At the ML-r2SCAN meta-GGA level, Sc4GaN2Sb (space group P-6m2) shows a lowest Drude plasma frequency of 1.29 eV.

At the ML-r2SCAN meta-GGA level, the Pd-Mn-Cu compound Pd2MnCu9 (space group P4/mmm) shows a lowest Drude plasma frequency of 5.55 eV.

At the ML-r2SCAN meta-GGA level, Er4HfAl15 (space group R-3m) shows a lowest Drude plasma frequency of 3.64 eV.

According to ML-r2SCAN meta-GGA, CaAg2TeS4 (space group Imma) has a lowest Drude plasma frequency of 0.66 eV.

According to ML-r2SCAN meta-GGA, the Sr-Ir-In compound SrIr4In6 (space group I-42m) has a lowest Drude plasma frequency of 1.99 eV.

According to ML-r2SCAN meta-GGA, the Y-Ca-Au compound YCaAu (space group P-62m) has a lowest Drude plasma frequency of 2.06 eV.

According to ML-r2SCAN meta-GGA, PtIr2Si2 (space group Pm) has a lowest Drude plasma frequency of 3.45 eV.

At the ML-r2SCAN meta-GGA level, calcium platinum zinc silicide (CaPt2ZnSi2) (space group P-3m1) shows a lowest Drude plasma frequency of 2.09 eV.

According to ML-r2SCAN meta-GGA, the Ca-Zn-Sn-Au compound Ca3Zn2Sn6Au19 (space group C2/m) has a lowest Drude plasma frequency of 3.46 eV.

At the ML-r2SCAN meta-GGA level, the Zn-Ag compound ZnAg2 (space group Pnma) shows a lowest Drude plasma frequency of 7.59 eV.

At the ML-r2SCAN meta-GGA level, La2Sc7CoCuAg (space group I4/mmm) shows a lowest Drude plasma frequency of 1.55 eV.

At the ML-r2SCAN meta-GGA level, the Sc-Mg-Ru compound Sc3Mg2Ru (space group Cmmm) shows a lowest Drude plasma frequency of 2.03 eV.

According to ML-r2SCAN meta-GGA, Zr21Tc4P7N36 (space group I4/mcm) has a lowest Drude plasma frequency of 0.50 eV.

At the ML-r²SCAN+rVV10 level, gallium tantalum nickel sulfide (Ga2TaNi2S6) (space group R32) shows a lowest Drude plasma frequency of 0.25 eV.

At the ML-r2SCAN meta-GGA level, Y4IrInGe4 (space group C2/m) shows a lowest Drude plasma frequency of 1.52 eV.

According to ML-r2SCAN meta-GGA, the Mn-Pd-Sn compound Mn2Pd5Sn (space group Cmmm) has a lowest Drude plasma frequency of 3.05 eV.